Q: What does ML-r2SCAN meta-GGA give for KSr4(AlO3)3 [Ama2, no. 40] (remark: without LO-TO splitting)?
A: The maximum zone-center phonon frequency (no LO-TO splitting) is 843 cm⁻¹.

Task: estimate the ML-r2SCAN+rVV10 result for P4H4O4N2 [P2_1/c, no. 14] (remark: without LO-TO splitting).
Answer: maximum zone-center phonon frequency (no LO-TO splitting) 3119 cm⁻¹

Q: What does ML-r2SCAN meta-GGA give for Sr3YMoO6 [R-3c] (remark: without LO-TO splitting)?
A: The maximum zone-center phonon frequency (no LO-TO splitting) is 591 cm⁻¹.

Task: estimate the ML-r2SCAN meta-GGA result for Li2Be4CdSnSe8 [Cm, no. 8] (remark: without LO-TO splitting).
Answer: maximum zone-center phonon frequency (no LO-TO splitting) 557 cm⁻¹

Task: estimate the ML-r2SCAN meta-GGA result for CsRb2NaS5 [Pnma, no. 62] (remark: without LO-TO splitting).
Answer: maximum zone-center phonon frequency (no LO-TO splitting) 481 cm⁻¹

Q: What does ML-PBEsol+U give for Nd6TmCuAu2O14 [Imma, no. 74] (remark: without LO-TO splitting)?
A: The maximum zone-center phonon frequency (no LO-TO splitting) is 662 cm⁻¹.

Task: estimate the ML-r2SCAN meta-GGA result for InWO4F [C2/m, no. 12] (remark: without LO-TO splitting).
Answer: maximum zone-center phonon frequency (no LO-TO splitting) 1034 cm⁻¹

Q: What does ML-r2SCAN+U give for CuZn2TeO6 [Ibca, no. 73] (remark: without LO-TO splitting)?
A: The maximum zone-center phonon frequency (no LO-TO splitting) is 732 cm⁻¹.